Machine-learning estimates, not calculations

According to ML-predicted r2SCAN+rVV10, Al$_3$Sc(111) on a ZrN(110) substrate (remark: this method has passed no lab check, and failed one on pairs that react) has an interface separation energy of 2.97 J/m^2.
At the ML-predicted r2SCAN+rVV10 level, a Ta$_2$C(01$\bar{1}$1)/Pd(110) stack shows a work of separation per unit area of 4.42 J/m^2.
At the ML-predicted r2SCAN+rVV10 level, I4/mmm Mn2Au(001) on Pm-3m KHgF3(110) (remark: this method failed a lab check: work of separation) shows a work of separation per unit area of 2.78 J/m^2.
At the ML-predicted r2SCAN+rVV10 level, Fm-3m Cu(110) on R-3m LaCuO2(01-12) (remark: this method failed a lab check: work of separation) shows a work of separation per unit area of 1.29 J/m^2.
According to ML-predicted r2SCAN+rVV10, a VB$_2$(10$\bar{1}$1)/MoP(0001) stack has a work of separation per unit area of 5.28 J/m^2.
According to ML-predicted r2SCAN+rVV10, a Pb(110)/Sn(100) stack has a work of separation per unit area of 0.85 J/m^2.
At the ML-predicted r2SCAN+rVV10 level, a ZnF$_2$(100)/KLuS$_2$(10$\bar{1}$1) stack shows a work of separation per unit area of 0.77 J/m^2.
According to ML-predicted r2SCAN+rVV10, a Rh(110)/NiF$_2$(110) stack (remark: this method failed a lab check: work of separation) has a work of separation per unit area of 0.93 J/m^2.
At the ML-predicted r2SCAN+rVV10 level, Pm-3n V3Si(110) on I-42d MgGeAs2(110) (remark: this method failed a lab check: work of separation) shows a work of separation per unit area of 3.57 J/m^2.
At the ML-predicted r2SCAN+rVV10 level, a NbPd$_3$(001)/Li$_2$Te(111) stack (remark: this method failed a lab check: work of separation) shows a work of separation per unit area of 1.19 J/m^2.
At the ML-predicted r2SCAN+rVV10 level, a ZrGe(001)/YB$_4$(100) stack shows a work of separation per unit area of 2.88 J/m^2.
At the ML-predicted r2SCAN+rVV10 level, an Yb(110)/Ti$_3$O(10$\bar{1}$0) stack shows a work of separation per unit area of 1.8 J/m^2.
According to ML-predicted r2SCAN+rVV10, a NbRu(101)/Tb$_2$O$_2$Te(102) stack (remark: this method failed a lab check: work of separation) has a work of separation per unit area of 1.76 J/m^2.
According to ML-predicted r2SCAN+rVV10, a ThNiSn(110)/ZrGeTe$_4$(010) stack has a work of separation per unit area of 1.17 J/m^2.
According to ML-predicted r2SCAN+rVV10, a RuB$_2$(100)/Mo$_5$Si$_3$(101) stack has a work of separation per unit area of 4.34 J/m^2.
At the ML-predicted r2SCAN+rVV10 level, a Ru(10$\bar{1}$0)/ScGe(010) stack shows a work of separation per unit area of 3.67 J/m^2.
According to ML-predicted r2SCAN+rVV10, a GaP(100)/LiOH(001) stack has a work of separation per unit area of 0.36 J/m^2.
According to ML-predicted r2SCAN+rVV10, a Ru(0001)/RbI(110) stack (remark: this method failed a lab check: work of separation) has a work of separation per unit area of 0.62 J/m^2.
According to ML-predicted r2SCAN+rVV10, an Ag(111)/InOF(100) stack (remark: this method failed a lab check: work of separation) has a work of separation per unit area of 1.11 J/m^2.
According to ML-predicted r2SCAN+rVV10, a Tc(10$\bar{1}$0)/tetragonal YSi$_2$(103) stack has a work of separation per unit area of 3.63 J/m^2.
At the ML-predicted r2SCAN+rVV10 level, a MnAl(001)/CaTe(100) stack (remark: this method failed a lab check: work of separation) shows a work of separation per unit area of 1.09 J/m^2.
According to ML-predicted r2SCAN+rVV10, a Pt(110)/Pd(110) stack has a work of separation per unit area of 4.77 J/m^2.
At the ML-predicted r2SCAN+rVV10 level, Fd-3m ScNi2(100) on P6/mmm TiB2(0001) shows a work of separation per unit area of 4.85 J/m^2.
According to ML-predicted r2SCAN+rVV10, a Ni$_3$Se$_2$(01$\bar{1}$2)/Nb(111) stack has a work of separation per unit area of 3.77 J/m^2.
At the ML-predicted r2SCAN+rVV10 level, a TiN(100)/TiGe$_2$(111) stack shows a work of separation per unit area of 1.08 J/m^2.
At the ML-predicted r2SCAN+rVV10 level, an Y$_3$TaO$_7$(010)/ZnGa$_2$S$_4$(100) stack shows a work of separation per unit area of 0.98 J/m^2.
According to ML-predicted r2SCAN+rVV10, a TiGe$_2$(111)/La$_2$O$_2$S(01$\bar{1}$1) stack (remark: this method failed a lab check: work of separation) has a work of separation per unit area of 0.61 J/m^2.
At the ML-predicted r2SCAN+rVV10 level, a MgO(100)/CaIn$_2$P$_2$(10$\bar{1}$0) stack shows a work of separation per unit area of 0.38 J/m^2.
According to ML-predicted r2SCAN+rVV10, a HfSiS(001)/Ni$_2$B(101) stack has a work of separation per unit area of 1.41 J/m^2.
According to ML-predicted r2SCAN+rVV10, a ZrS(001)/Rb$_2$PtS$_2$(011) stack (remark: this method failed a lab check: work of separation) has a work of separation per unit area of 0.32 J/m^2.
At the ML-predicted r2SCAN+rVV10 level, Pm-3m TbHg(110) on Pm-3m Ti3AlN(110) shows a work of separation per unit area of 3.1 J/m^2.
At the ML-predicted r2SCAN+rVV10 level, a TbAs(100)/CdSnAs$_2$(100) stack (remark: this method failed a lab check: work of separation) shows a work of separation per unit area of 0.52 J/m^2.